Estimates for ideal, clean interfaces

At the ML-predicted r2SCAN+rVV10 level, ZnCN2(110) (I-42d) deposited on Ge(110) (Fd-3m) shows a work of separation of 0.78 J/m².

According to ML-predicted r2SCAN+rVV10, I4/mcm Pt3Ge(211) on P212121 BaGeO3(001) (remark: this method failed a lab check: work of separation) has a work of separation of 1.05 J/m².

At the ML-predicted r2SCAN+rVV10 level, Fm-3m Ir2P(100) on Pm-3m RbGeI3(100) (remark: this method failed a lab check: work of separation) shows a work of separation of 1.5 J/m².

According to ML-predicted r2SCAN+rVV10, BaMoO3(100) (Pm-3m) deposited on ScPO4(110) (I41/amd) (remark: this method failed a lab check: work of separation) has a work of separation of 1.04 J/m².

At the ML-predicted r2SCAN+rVV10 level, ScAl3(100) (Pm-3m) deposited on SrPd2(100) (Fd-3m) shows a work of separation of 3.28 J/m².

At the ML-predicted r2SCAN+rVV10 level, MoP(10-10) (P-6m2) deposited on Sr3SnO(100) (Pm-3m) shows a work of separation of 2.11 J/m².

According to ML-predicted r2SCAN+rVV10, Ga2O3(01-12) (R-3c) deposited on NdAlO3(11-20) (R-3c) has a work of separation of 1.54 J/m².

At the ML-predicted r2SCAN+rVV10 level, Cu2ZnGeSe4(001) (I-42m) deposited on BaTe3(001) (P-421m) shows a work of separation of 0.38 J/m².